This document contains no calculations or measurements, only machine-learned estimates of what each named method would give. Some random noise has been added.

The interface segregation energy (lowest-energy interface site minus semiconductor bulk site) that ML-estimated DFT-r2SCAN assigns to Te on a host lattice site at the interface between Ga (α-gallium) and Ge(001) (remark: an idealized interface) is -2.3 eV.
We consider N on the Ge sublattice at the interface that Ge(001) forms with ZrSi (remark: an idealized interface), for which the ML-estimated DFT-r2SCAN best-site segregation energy (interface minus semiconductor interior) is -3.90 eV.
Note that the ML-estimated DFT-r2SCAN segregation energy (final minus initial energy as the dopant leaves the semiconductor interior for the best interface site) for Ga substituting for Si at the buried interface of LaGe (relaxed from COD 7222537)-covered Si(110) (remark: an idealized interface) is -1.1 eV.
Density functional theory with ML-estimated DFT-r2SCAN puts the segregation energy (minimum dopant energy over interface sites minus its energy within the semiconductor) for an extra Mn atom between lattice sites at the boundary between Si(001) and a film of YSe (relaxed from COD 1538958) (remark: an idealized interface) at -1.6 eV.
For reference, the ML-estimated DFT-r2SCAN segregation energy (minimum dopant energy over interface sites minus its energy within the semiconductor) for one Sc atom in an interstitial position at the boundary between Si(001) and a film of CaBi2 (remark: an idealized interface) is -1.62 eV.
For the C_i defect located at the Ge(001)/Pd boundary (remark: an idealized interface), we find the ML-estimated DFT-r2SCAN segregation energy (final minus initial energy as the dopant leaves the semiconductor interior for the best interface site) to be -1.6 eV.
